ML-r2SCAN+rVV10 gives amorphous 68.9TiO2-13P2O5-18.1BaO (mol%) (remark: a learned potential made the glass) a formation energy E_f of -3.2 eV/atom.

ML-r2SCAN+rVV10 predicts that SrRb2I2Cl2 (I-4) has a predicted band gap Eg of 4.7 eV.

ML-r2SCAN+rVV10 predicts that amorphous 78SiO2-13Sc2O3-9HfO2 (mol%) (remark: a learned potential made the glass) has an E-modulus of 76 GPa.

ML-r2SCAN+rVV10 predicts that a (001) slab of Cu3AsS4 (I-42m) has a surface energy σ of 0.6 J/m².

ML-r2SCAN with HSE06 band edges predicts that TiFe deposited on diamond(100) (remark: this method failed a lab check) has a barrier height ΦBn of 4.0 eV.

ML-r2SCAN+rVV10 gives the (001) surface of Cs10Ge4Te3 (P-42m) (from the bulk band edges) a valence band maximum below the vacuum level of 2.1 eV.

ML-r2SCAN with HSE06 band edges predicts that the In_Pb defect in MoInPbKO6 (R3) (optimal growth conditions for forming the defect) (remark: further charges may be stable) has a formation energy for EF in the middle of the band gap of 0.7 eV.

ML-r2SCAN+U gives V2MnKRbO7 (P42/mnm) a bulk elastic modulus of 40 GPa.

ML-r2SCAN+rVV10 predicts that LaN2 (C2/c) has a bulk elastic modulus of 112 GPa.

ML-HSE06 hybrid DFT predicts that GeH18C7N (Cmc21) has a predicted band gap Eg of 4.7 eV.

an ML model of a learned potential gives amorphous As59La41 oxide a mass density (ρ) of 4.8 g cm⁻³.

ML-r2SCAN+rVV10 predicts that monolayer PdSe2 on graphite has an ideal work of separation (unrelaxed) of 0.3 J/m².